Calculated results with some random noise added

{"compound": "ferroelectric orthorhombic HfO2", "system": "F_O substitution paired with lanthanum substituting for hafnium", "method": "approximate HSE06", "remark": "the host may rearrange around F_O–La_Hf(+2); the host may rearrange around La_Hf(+1)", "binding energy (positive if they attract) (F_O(+1) + La_Hf(+1) → F_O–La_Hf(+2)) [eV]": 0.18}
{"compound": "α-GaN", "system": "complex of one Zn atom in place of a host Ga atom and the Be-on-Ga substitution at nearest-neighbour separation", "method": "approximate HSE06", "energy lowering upon pairing, Be_Ga(-1) + Zn_Ga(-1) → Be_Ga–Zn_Ga(-2) [eV]": -0.35}